1. YRh2Si2 (I4/mmm): ML-r2SCAN interband ε2 (1.5 eV) 22.0
2. CaCu2Zn4 intermetallic (I4/mmm): ML-r2SCAN interband ε2 (1.5 eV) 18.7
3. Pt2Ta2Al intermetallic (Imma): ML-r2SCAN interband ε2 (1.5 eV) 26.9
4. Pd3CS2 (C2/m): ML-r2SCAN interband ε2 (1.5 eV) 18.9
5. strontium tin nitride (Sr2SnN) (Cmcm): ML-r2SCAN+rVV10 interband ε2 (1.5 eV) 7.1
6. Mg2AlSn intermetallic (Amm2): ML-r2SCAN interband ε2 (1.5 eV) 25.2
7. ScNiGa4 (Cmcm): ML-r2SCAN interband ε2 (1.5 eV) 33.9
8. Zr5CsAs2 (I4/mcm): ML-r2SCAN interband ε2 (1.5 eV) 21.4
9. Mn2Ni9Rh intermetallic (P4/mmm): ML-r2SCAN interband ε2 (1.5 eV) 29.2
10. HoRhC2 (Amm2): ML-r2SCAN interband ε2 (1.5 eV) 10.6
11. Zr3GaN (C2/m): ML-r2SCAN interband ε2 (1.5 eV) 22.6
12. hafnium gallium phosphide (Hf4GaP) (I422): ML-r2SCAN interband ε2 (1.5 eV) 20.3
13. Nb5Zr3SrCS13 (P-1): ML-r2SCAN interband ε2 (1.5 eV) 3.39
14. protactinium phosphide (Pa3P4) (I-43d): ML-r2SCAN interband ε2 (1.5 eV) 11.7
15. HfZrTiRh intermetallic (Imm2): ML-r2SCAN interband ε2 (1.5 eV) 34.2
16. zinc nickel ruthenium silicide (ZnNiRuSi) (F-43m): ML-r2SCAN interband ε2 (1.5 eV) 18.9
17. N6CoIr (P4/mmm): ML-r2SCAN interband ε2 (1.5 eV) 18.1
18. Tb3Mg2B (Cmmm): ML-r2SCAN interband ε2 (1.5 eV) 21.9
19. Ba2Pt3AgSn4 intermetallic (P-4m2): ML-r2SCAN interband ε2 (1.5 eV) 21.7
20. Ac3Cu4Ga2 intermetallic (R3m): ML-r2SCAN interband ε2 (1.5 eV) 25.4
21. Ca2YIn2 intermetallic (Pnma): ML-r2SCAN interband ε2 (1.5 eV) 24.6
22. YPd2Cu6Au4 intermetallic (Immm): ML-r2SCAN interband ε2 (1.5 eV) 20.6
23. YAu2Al3 (P6/mmm): ML-r2SCAN interband ε2 (1.5 eV) 26.0
24. CuPd5PtW intermetallic (Amm2): ML-r2SCAN interband ε2 (1.5 eV) 45.8
25. Zr6NbTi5 intermetallic (Cmmm): ML-r2SCAN interband ε2 (1.5 eV) 26.6
26. RuAg2Zn2AlMg3 (C2): ML-r2SCAN interband ε2 (1.5 eV) 23.8
27. La6Ag3Sn14Au (Cmcm): ML-r2SCAN interband ε2 (1.5 eV) 29.4
28. Zn12Er11Si14As3 (F-43m): ML-r2SCAN interband ε2 (1.5 eV) 21.6
29. Ca2Pd3AuBi4 intermetallic (P-4m2): ML-r2SCAN+rVV10 interband ε2 (1.5 eV) 16.3
30. SbCaLa2Os (P4/mmm): ML-r2SCAN interband ε2 (1.5 eV) 13.8
31. MgSc4In7 intermetallic (P21/c): ML-r2SCAN interband ε2 (1.5 eV) 29.2
32. iron copper germanide (Fe5Cu4Ge4) (I4/m): ML-r2SCAN interband ε2 (1.5 eV) 25.9